Surrogate-model predictions

ML-predicted hybrid DFT (HSE06) predicts that the Te-Ba pair (TeO–BaZr) in monoclinic ZrO2 (remark: shallow levels aren't counted) has a (+2/0) CTL above the VBM of 1.91 eV.

ML-estimated hybrid DFT (HSE06) gives the vacancy-Cu pair (VO–CuHf) in monoclinic HfO2 (space group P21/c) a binding energy E_b for Fermi level at the host's own trapped hole's level (positive if bound) of 0.79 eV.

estimated hybrid DFT (HSE06) gives the Si-Be pair (SiAl–BeAl) in alpha-Al2O3 a binding energy E_b for Be_{Al}′ + Si_{Al}^{•} -> (Be_{Al}-Si_{Al})^{×} (positive if bound) of 0.64 eV.

ML-estimated hybrid DFT (HSE06) predicts that the vacancy-P pair (VC–PSi) in 4H-SiC (remark: shallow levels aren't counted) has a donor ionization energy (+1/0) of 1.26 eV.